Output of a DFT surrogate for real and hypothetical materials (not first-principles results).

ML-r2SCAN+rVV10 gives bilayer CoO (remark: this method failed a lab check) a work of separation of 0.47 J/m².